Machine-learning estimates, not calculations

zinc-blende GaP in F-43m, interstitial sodium beside a Cd_Ga substitution / ML-predicted HSE06 / fixed-charge binding energy (q = 0) 0.51 eV
β-Si3N4, complex of As substituting for Si and Ti substituting for Si at nearest-neighbour separation / estimated HSE06 / energy lowering upon pairing, As_Si(-3) + Ti_Si(-1) → As_Si–Ti_Si(-4) -0.91 eV
orthorhombic Si2N2O, C_Si-P_Si complex / surrogate HSE06 (remark: shallow levels aren't counted) / E(-3/-5) − E_VBM 6.58 eV
monoclinic HfO2, nearest-neighbour pair of an interstitial N atom and the O monovacancy / ML-estimated HSE06 / binding energy for all-neutral constituents 3.41 eV